These calculated values have been blurred a little, so none is exact

## LaAlO3 (R-3c), F_O bound to a nearest-neighbour O vacancy [+3], rhombohedral
approximate r2SCAN results
remark: The guest and the vacancy have formal charges of one sign, so they may repel, and be kept together only by the definition
migration enthalpy (in all three dimensions): 1.08 eV

## Al2O3 (C2/m), Zr_i [+4], θ-phase
approximate r2SCAN results
remark: r2SCAN's barrier changed by +0.51 eV from the smaller supercell to the larger, so it may not be converged in the cell's size; In r2SCAN a form with the displaced host atom further from the guest, or the host further rearranged, lies up to 0.3 eV below the lowest compact form
diffusion barrier (along [0 1 0]): 2.19 eV

## HfO2, Co interstitial in the 0 charge state, monoclinic, unpaired electrons: 1
approximate HSE06 results
migration enthalpy (within the (1 0 0) plane): 2.39 eV

## TiO2, interstitial Ag in the +2 charge state, anatase, unpaired electrons: 1
approximate r2SCAN results
hopping barrier for long-range diffusion (in all three dimensions): 1.15 eV

## ZnS (F-43m), Br on interstitial sites, q = -1, zinc-blende
approximate HSE06 results
energy barrier for diffusion (excluding formation) (in all three dimensions): 0.41 eV

## ZnSe, interstitial As, q = +1, zinc-blende
approximate r2SCAN results
energy barrier for diffusion (excluding formation) (in all three dimensions): 1.12 eV

## Si3N4 (P63/m), migration of interstitial Mn, β-phase, charge 0, unpaired electrons: 3
approximate HSE06 results
hopping barrier for long-range diffusion (along [0 0 1]): 0.33 eV

## WC-type TaN, substitutional Sn on the Ta sublattice diffusing with a Ta vacancy
approximate r2SCAN results
hopping barrier for long-range diffusion (at least along [0 0 1]): 4.24 eV

## GaAs (F-43m), S on the As site paired with a As vacancy in charge state +2, zinc-blende
approximate r2SCAN results
remark: The guest and the vacancy have formal charges of one sign, so they may repel, and be kept together only by the definition
rate-limiting migration barrier (in all three dimensions): 2.24 eV

## ZnO (P63mc), aluminum migration by the vacancy mechanism, wurtzite, on Zn's site, paired with a vacancy of Zn, charge -1
approximate HSE06 results
kinetic barrier to long-range diffusion (within the (0 0 1) plane): 1.89 eV

## ZrO2 (P21/c), Ga migration by the interstitial mechanism, monoclinic, charge +3
approximate HSE06 results
migration barrier (within the (1 0 0) plane): 1.89 eV

## Si (Fd-3m), Zr_int [+1], diamond-cubic, unpaired electrons: 3
approximate r2SCAN results
remark: If the spin changes on the way, to 1 unpaired electrons, the barrier in r2SCAN could be as low as 2.15 eV; If the spin changes on the way, to 1 unpaired electrons, the barrier in HSE06 could be as low as 2.20 eV
migration barrier (in all three dimensions): 2.5 eV

## GaP, Li_i carrying total charge +1, zinc-blende
approximate r2SCAN results
activation energy for migration (in all three dimensions): 0.21 eV

## diamond, S interstitial in the 0 charge state
approximate r2SCAN results
migration barrier (in all three dimensions): 4.58 eV

## Ga2O3 (C2/m), N_O-V_O pair with charge -1, β-phase
approximate r2SCAN results
migration enthalpy (along [0 1 0]): 3.82 eV

## Y2O3 (Ia-3), +1 state of interstitial Al, bixbyite
approximate r2SCAN results
energy barrier for diffusion (excluding formation) (in all three dimensions): 1.01 eV